Machine-learning estimates, not calculations

Pmn21 AgCd2GaS4(100) on P42/mnm CoF2(100) | surrogate r2SCAN+rVV10 | work of interfacial separation 0.6 J/m2
P63/mmc Mg(0001) on R-3m RbSmS2(0001) | surrogate r2SCAN+rVV10 (remark: this method failed a lab check: work of separation) | work of interfacial separation 0.2 J/m2
Pnma CaTiO3(100) on I-43d Bi4Si3O12(110) | surrogate r2SCAN+rVV10 | work of interfacial separation 0.8 J/m2
tetragonal tin(100)/hexagonal Hf<sub>5</sub>Al<sub>3</sub>N(10-10) | surrogate r2SCAN+rVV10 | work of interfacial separation 2.2 J/m2
ruthenium(0001) on tantalum monoboride (101) | surrogate r2SCAN+rVV10 (remark: this method has passed no lab check, and failed one on pairs that react) | work of separation (WoS) 4.6 J/m2
hexagonal AuSn(0001)/rhombohedral boron subphosphide (10-11) | surrogate r2SCAN+rVV10 (remark: this method failed a lab check: work of separation) | work of interfacial separation 2.4 J/m2
bct indium(110)/cubic strontium zirconate (110) | surrogate r2SCAN+rVV10 (remark: this method failed a lab check: work of separation) | work of interfacial separation 0.7 J/m2
hexagonal zirconium(0001)/cubic barium oxide (100) | surrogate r2SCAN+rVV10 (remark: this method failed a lab check: work of separation) | work of interfacial separation 1.5 J/m2
Fm-3m Ir2P(100) on Pm-3m VIr3(100) | surrogate r2SCAN+rVV10 | work of interfacial separation 8.1 J/m2
trigonal Co<sub>2</sub>AlSi<sub>2</sub>(0001)/hexagonal yttrium diboride (10-11) | surrogate r2SCAN+rVV10 | work of interfacial separation 2.5 J/m2
cubic TmAu(111)/tetragonal Nb<sub>4</sub>O<sub>5</sub>(201) | surrogate r2SCAN+rVV10 | work of interfacial separation 2.2 J/m2
cubic iron rhodium (110)/tetragonal copper dialuminide (211) | surrogate r2SCAN+rVV10 | work of interfacial separation 3.5 J/m2
P6/mmm LaCu2(10-10) on C2/m Hf2Te(001) | surrogate r2SCAN+rVV10 | work of interfacial separation 1.6 J/m2
rhombohedral indium fluoride (01-12)/orthorhombic magnesium germanium nitride (010) | surrogate r2SCAN+rVV10 | work of interfacial separation 2 J/m2
tetragonal MnPd(001)/B2 TmTl(100) | surrogate r2SCAN+rVV10 | work of interfacial separation 2.7 J/m2
NaCl-type thorium monoselenide (100)/cubic aluminum antimonide (100) | surrogate r2SCAN+rVV10 (remark: this method failed a lab check: work of separation) | work of interfacial separation 1.3 J/m2
hexagonal palladium monotelluride (0001)/orthorhombic dinickel silicide (001) | surrogate r2SCAN+rVV10 | work of interfacial separation 3 J/m2
scandium(0001) on TiAl-terminated Ti<sub>3</sub>AlC(111) | surrogate r2SCAN+rVV10 (remark: this method has passed no lab check, and failed one on pairs that react) | work of separation (WoS) 3.3 J/m2
P21/m MoTe2(001) on Fm-3m NbN(100) | surrogate r2SCAN+rVV10 | work of interfacial separation 1.1 J/m2
cubic cadmium selenide (110)/tetragonal lanthanum copper oxyselenide (100) | surrogate r2SCAN+rVV10 | work of interfacial separation 0.6 J/m2
hexagonal Ru<sub>7</sub>B<sub>3</sub>(10-10)/orthorhombic divanadium carbide (010) | surrogate r2SCAN+rVV10 | work of interfacial separation 5.1 J/m2
cubic yttrium phosphide (100)/rhombohedral molybdenum diboride (10-14) | surrogate r2SCAN+rVV10 | work of interfacial separation 1.8 J/m2
P63/mmc Hf3Al3C5(0001) on P63/mmc MoS2(0001) | surrogate r2SCAN+rVV10 (remark: this method failed a lab check: work of separation) | work of interfacial separation 2.1 J/m2
tetragonal Si<sub>3</sub>Ge(112) [diamond structure (110)]/cubic strontium titanate (110) | surrogate r2SCAN+rVV10 | work of interfacial separation 1.9 J/m2